# A fitted model's guesses for real and hypothetical materials

When a single gallium impurity atom in Bi (C2/m) is calculated with ML-r2SCAN+rVV10, the solution energy referenced to the solute's elemental chemical potential is 0.42 eV.

We ran ML-r²SCAN on a dilute Si solute in Sn (Fd-3m) and found that its solution energy referenced to the solute's elemental chemical potential is 0.75 eV.